Estimated by a model fitted to DFT

Within surrogate r²SCAN+rVV10, Ru(10-10) [P6_3/mmc]/Pt2Si3(10-10) [P6_3/mmc] is found to have a work per unit area to separate the interface into two free surfaces of 3.9 J/m².
Within surrogate r²SCAN+rVV10, ZrSi2(010) [Cmcm]/Fe3O4(100) [Fd-3m] is found to have a work per unit area to separate the interface into two free surfaces of 2.6 J/m².
Within surrogate r²SCAN+rVV10, P63/mmc RhTe(10-10) on Pnma Sr3GeO(100) (remark: this method failed a lab check: work of separation) is found to have a work per unit area to separate the interface into two free surfaces of 1.3 J/m².
Within surrogate r²SCAN+rVV10, WTe2(001) [Pmn2_1]/SrPd5(0001) [P6/mmm] is found to have a work per unit area to separate the interface into two free surfaces of 1.5 J/m².
Within surrogate r²SCAN+rVV10, Pd3Te2(010) [Cmcm]/FeB(210) [Pnma] is found to have a work per unit area to separate the interface into two free surfaces of 2.2 J/m².
Within surrogate r²SCAN+rVV10, HfSi(210) [Pnma]/TaP(001) [I4_1md] is found to have a work per unit area to separate the interface into two free surfaces of 3.9 J/m².
Within surrogate r²SCAN+rVV10, ZrIr3(111) [Pm-3m]/Nb2GaC(0001) [P6_3/mmc] is found to have a work per unit area to separate the interface into two free surfaces of 5.6 J/m².
Within surrogate r²SCAN+rVV10, Ga2O3(100) [C2/m]/GaSb(110) [F-43m] is found to have a work per unit area to separate the interface into two free surfaces of 0.3 J/m².
Within surrogate r²SCAN+rVV10, NbTe4(100) [P4/mcc]/LaBi(100) [Fm-3m] is found to have a work per unit area to separate the interface into two free surfaces of 0.7 J/m².
Pnma PdGe(011) on Im-3m V(111) was studied in surrogate r²SCAN+rVV10, where its work per unit area to separate the interface into two free surfaces equals 4 J/m².
Within surrogate r²SCAN+rVV10, In(101) on Re-ended ReB2(0001) (rhenium diboride structure) (remark: this method has passed no lab check, and failed one on pairs that react) is found to have a reversible work per unit area to separate the interface into two free surfaces of 2.9 J/m².
TiGa3(001) [I4/mmm]/Li3PO4(101) [Pnma] was studied in surrogate r²SCAN+rVV10 (remark: this method failed a lab check: work of separation), where its work per unit area to separate the interface into two free surfaces equals 0.6 J/m².
Mo(100) [Im-3m]/Ir4Si5(10-1) [P2_1/m] was studied in surrogate r²SCAN+rVV10, where its work per unit area to separate the interface into two free surfaces equals 4.1 J/m².
Within surrogate r²SCAN+rVV10, NbAs(001) [I4_1md]/V2GaC(0001) [P6_3/mmc] is found to have a work per unit area to separate the interface into two free surfaces of 4.7 J/m².
Within surrogate r²SCAN+rVV10, ZrRh3(100) [Pm-3m]/CaH2(011) [Pnma] (remark: this method failed a lab check: work of separation) is found to have a work per unit area to separate the interface into two free surfaces of 2.5 J/m².
Ti3B4(001) [Immm]/PdSi(011) [Pnma] was studied in surrogate r²SCAN+rVV10, where its work per unit area to separate the interface into two free surfaces equals 3.3 J/m².
Sc2C(01-11) [P-3m1]/SrMoO4(101) [I4_1/a] was studied in surrogate r²SCAN+rVV10 (remark: this method failed a lab check: work of separation), where its work per unit area to separate the interface into two free surfaces equals 1.5 J/m².
MnIr(110) [P4/mmm]/LuS(100) [Fm-3m] was studied in surrogate r²SCAN+rVV10, where its work per unit area to separate the interface into two free surfaces equals 2.9 J/m².
RhTe(10-10) [P6_3/mmc]/Cd(10-11) [P6_3/mmc] was studied in surrogate r²SCAN+rVV10, where its work per unit area to separate the interface into two free surfaces equals 1.2 J/m².
RhSi(100) [P2_13]/Pt2Ge(10-11) [P-62m] was studied in surrogate r²SCAN+rVV10, where its work per unit area to separate the interface into two free surfaces equals 3 J/m².
Within surrogate r²SCAN+rVV10, Pt3Si(10-1) [C2/m]/CdZnTe2(100) [P-4m2] [zincblende (110)] (remark: this method failed a lab check: work of separation) is found to have a work per unit area to separate the interface into two free surfaces of 1.3 J/m².
YbPd(111) [Pm-3m]/SiO2(10-10) [P3_221] was studied in surrogate r²SCAN+rVV10 (remark: this method failed a lab check: work of separation), where its work per unit area to separate the interface into two free surfaces equals 2.7 J/m².
ScTe(10-10) [P6_3/mmc]/Rb2Se3(110) [Cmc2_1] was studied in surrogate r²SCAN+rVV10 (remark: this method failed a lab check: work of separation), where its work per unit area to separate the interface into two free surfaces equals 0.4 J/m².
Pa(110) [I4/mmm]/Li3NbO4(110) [I-43m] was studied in surrogate r²SCAN+rVV10 (remark: this method failed a lab check: work of separation), where its work per unit area to separate the interface into two free surfaces equals 2.3 J/m².